Estimates for ideal, clean interfaces

surrogate r2SCAN+rVV10 predicts that Cu(001) on LaGaO3(010) (orthorhombic perovskite structure) (remark: this method failed a lab check: a work of adhesion's change between two substrates) has a work of separation (WoS) of 1.93 J/m2.

surrogate r2SCAN+rVV10 predicts that I4/mmm Y2BiO2(103) on P3121 Te(10-10) (remark: this method failed a lab check: work of separation) has a work of interfacial separation of 0.69 J/m2.

surrogate r2SCAN+rVV10 predicts that Cmcm Gd3NbO7(010) on I-42d CaGeN2(001) has a work of interfacial separation of 1.59 J/m2.

surrogate r2SCAN+rVV10 predicts that a PtAl(110) (P213)/CaF2(110) (Fm-3m) junction (remark: this method failed a lab check: work of separation) has a work of interfacial separation of 1.07 J/m2.

surrogate r2SCAN+rVV10 gives a LuS(100) (Fm-3m)/Sr2NI(11-20) (R-3m) junction (remark: this method failed a lab check: work of separation) a work of interfacial separation of 0.57 J/m2.

surrogate r2SCAN+rVV10 gives R-3c Al2O3(01-12) on Fm-3m Be2C(111) a work of interfacial separation of 1.64 J/m2.

surrogate r2SCAN+rVV10 gives a Co(110) (Fm-3m)/TiSi2(111) (Fddd) junction a work of interfacial separation of 3.93 J/m2.

surrogate r2SCAN+rVV10 gives P-62m Yb3Si5(10-11) on Fm-3m NbN(100) a work of interfacial separation of 1.35 J/m2.

surrogate r2SCAN+rVV10 predicts that an Y2BiO2(001) (I4/mmm)/Bi2O2Se(103) (I4/mmm) junction (remark: this method failed a lab check: work of separation) has a work of interfacial separation of 2.36 J/m2.

surrogate r2SCAN+rVV10 predicts that a NbGa3(101) (I4/mmm)/MgTe(10-10) (P63mc) junction (remark: this method failed a lab check: work of separation) has a work of interfacial separation of 1.11 J/m2.

surrogate r2SCAN+rVV10 predicts that a SrSn(001) (Cmcm)/Tc(0001) (P63/mmc) junction has a work of interfacial separation of 2.04 J/m2.

surrogate r2SCAN+rVV10 predicts that a TmAu(110) (Pm-3m)/TiAl(110) (P4/mmm) junction has a work of interfacial separation of 2.38 J/m2.